At the ML-r2SCAN level, the (001) surface of RuPdAl2 (space group P21) shows a surface energy of 1.89 J/m2. At the ML-r2SCAN level, the (010) surface of LiZrCo2B8 (space group Pmc21) shows a surface energy of 2.38 J/m2. According to ML-r2SCAN, the (10-10) face of Cd<sub>3</sub>NiSc<sub>8</sub>O<sub>16</sub> (cadmium nickel scandium oxide) (space group P6<sub>3</sub>mc, #186) has a surface energy of 1.29 J/m2. At the ML-r2SCAN level, ordered TaSe<sub>0.5</sub>S<sub>0.5</sub>(10-11) surface (space group R3m, #160) shows a surface energy of 0.86 J/m2. At the ML-r²SCAN+rVV10 level, the (001) surface of BaRh2S4 (space group Pnma) shows a surface energy of 1.00 J/m2. At the ML-r2SCAN level, the (101) face of Mn<sub>3</sub>Pd<sub>5</sub>CuPb intermetallic (space group Pmm2, #25) shows a surface energy of 1.35 J/m2. At the ML-r²SCAN+rVV10 level, the (211) surface of Ag2BaGeTe4 (space group I-42m) shows a surface energy of 0.44 J/m2. According to ML-r2SCAN, the (001) surface of MnCd3 (space group Pmmn) has a surface energy of 0.71 J/m2.